At the ML-DFT-r2SCAN level, monoclinic InBeSiN₃ (space group Cc) shows a frequency of the strongest IR mode of 748 cm-1.
According to ML-r2SCAN+rVV10 and r2SCAN, triclinic Ag₈GeTe₆ (space group P1) has a frequency of the strongest IR mode of 180 cm-1.
According to ML-r2SCAN+rVV10 and PBEsol, orthorhombic AuScBaSe₃ (space group Cmcm) has a frequency of the strongest IR mode of 136 cm-1.
According to ML-DFT-r2SCAN, GdGaO3 (space group Cm) has a frequency of the strongest IR mode of 297 cm-1.
According to ML-DFT-r2SCAN, Ca2Y2O5 (space group P212121) has a frequency of the strongest IR mode of 284 cm-1.
At the ML-r2SCAN and HSE06 level, Hg3MnS4 (space group P3m1) shows a frequency of the strongest IR mode of 205 cm-1.
At the ML-DFT-r2SCAN level, monoclinic BiNa₃Y₂S₆ (space group C2/m) shows a frequency of the strongest IR mode of 178 cm-1.
According to ML-DFT-r2SCAN, hexagonal NaRb₂C₆N₉ (space group P6₃/m) has a frequency of the strongest IR mode of 2409 cm-1.